# Surrogate-model predictions for materials that may not exist (not first-principles results)

We ran ML-HSE06 on GaHf (C2/m) and found that its predicted band gap is 0.0 eV. We ran ML-HSE06 on Y4N2Te3 (Pnna) and found that its predicted band gap is 1.9 eV. We ran ML-HSE06 on ScAg5F8 (P2_1) and found that its predicted band gap is 2.6 eV. We ran ML-HSE06 on RaMg2TaPoPt3N3 (P31m) and found that its predicted band gap is 0.0 eV. We ran ML-HSE06 on Co5SbTe4Se2 (C2/m) and found that its predicted band gap is 0.0 eV. When Tl3SeO4F (Pc) is calculated with ML-HSE06, the predicted band gap is 4.1 eV. When Ir2TiBa4O10 (Cmc2_1) is calculated with ML-HSE06, the predicted band gap is 1.4 eV. We ran ML-HSE06 on ThRb2I2F4 (Cmcm) and found that its predicted band gap is 4.8 eV. We ran ML-DD-RSH-CAM with spin-orbit coupling on Cd6MgCa3Te2Se8 (I-4m2) and found that its predicted band gap is 2.3 eV. We ran ML-HSE06 on Cr2CoCaBa2F14 (C2/c) and found that its predicted band gap is 5.1 eV. We ran ML-HSE06 on InTl3I9Br3 (P-6) and found that its predicted band gap is 1.8 eV. We ran ML-HSE06 on MoFeYCa2F14 (P-1) and found that its predicted band gap is 2.3 eV. We ran ML-HSE06 on CrFe2Ti (Pnma) and found that its predicted band gap is 0.0 eV. We ran ML-HSE06 on In2CaSi2 (I-43m) and found that its predicted band gap is 0.1 eV. We ran ML-GW (G0W0 from HSE06) on Bi3In3V6Sr2O26 (P2/c) and found that its predicted band gap is 5.1 eV. We ran ML-HSE06 on SnGaFe3S2 (R-3m) and found that its predicted band gap is 0.0 eV. When MoHg2Sn3CrF15 (P2_1/m) is calculated with ML-HSE06, the predicted band gap is 1.8 eV. We ran ML-HSE06 on HfY3Cs3Se8 (R-3m) and found that its predicted band gap is 2.3 eV. We ran ML-HSE06 on Sr6Ge2Si (P-62m) and found that its predicted band gap is 0.1 eV. We ran ML-HSE06 on K4Li4Mn2P2O11 (P4mm) and found that its predicted band gap is 4.2 eV. We ran ML-HSE06 on GaMn5Sb (Pmmm) and found that its predicted band gap is 0.0 eV. We ran ML-HSE06 on MnC6N2H6S2Cl2 (C2/c) and found that its predicted band gap is 3.3 eV. We ran ML-HSE06 on Zn4Al2Sc10SiN16 (P-1) and found that its predicted band gap is 2.3 eV. When RhCa9Ra17O27 (Cm) is calculated with ML-PBE0, the predicted band gap is 3.2 eV.